1. Sc2Al2Fe2Se11 (space group Pnnm), calculated at 300 K: ML-r2SCAN+rVV10 isotope-pure lattice thermal conductivity (LTC) 2.09 W/mK
2. CsHoTe2 (space group R-3m), calculated at 300 K: ML-r2SCAN+rVV10 isotope-pure lattice thermal conductivity (LTC) 2.27 W/mK
3. YMgO2Br (space group R3m), temperature: 300: ML-r2SCAN meta-GGA average LTC at 300 K excluding isotope scattering, from r2SCAN Boltzmann transport calculations 12.7 W/mK
4. SrSnS3 (space group Pnma), at 300 K: ML-r2SCAN+rVV10 isotope-pure lattice thermal conductivity (LTC) 2.69 W/mK
5. Ca3Ge5S11 (space group P2_1/c), calculated at 300 K: ML-r2SCAN meta-GGA isotope-pure lattice thermal conductivity (LTC) 0.90 W/mK
6. NpI2BrCl (space group C2/m): ML-r2SCAN+rVV10 average LTC at 300 K excluding isotope scattering, from r2SCAN Boltzmann transport calculations 0.86 W/mK
7. AlGeCN (space group R3m), temperature: 300: ML-r2SCAN meta-GGA average LTC at 300 K excluding isotope scattering, from r2SCAN Boltzmann transport calculations 226 W/mK
8. ordered Na0.5Li0.5Al2CuTe4 (space group P-1), calculated at 300 K: ML-r2SCAN meta-GGA isotope-pure lattice thermal conductivity (LTC) 1.36 W/mK
9. Pd3Sb2S8 (space group P-3m1), calculated at 300 K: ML-r2SCAN+rVV10 isotope-pure lattice thermal conductivity (LTC) 3.00 W/mK
10. tetraaluminium tricarbide (space group R-3c), temperature: 300: ML-r2SCAN meta-GGA average LTC at 300 K excluding isotope scattering, from r2SCAN Boltzmann transport calculations 27.2 W/mK
11. C2H6O6Zn (space group P-1), at 300 K: ML-r2SCAN+rVV10 isotope-pure lattice thermal conductivity (LTC) 1.75 W/mK
12. La6V2HgN2O20 (space group Pbca), calculated at 300 K: ML-r2SCAN meta-GGA isotope-pure lattice thermal conductivity (LTC) 1.07 W/mK